Estimates from a network trained on simulations for materials that may not exist (not first-principles results):

Compound, Functional, Remark, Formation energy [eV/atom]
amorphous 82SiO₂–18SrO (mol%), ML-r²SCAN, a learned potential made the glass, -2.99
a-Ge₁₉Mg₁₄As₁₇Te₄₀Se₁₀, ML-r²SCAN+D3, a learned potential made the glass, -0.18
amorphous 59Y₂O₃–41Al₂O₃ (mol%), ML-r²SCAN, a learned potential made the glass, -3.47
amorphous Si90Sr10 oxide, ML-r²SCAN, a learned potential made the glass, -2.96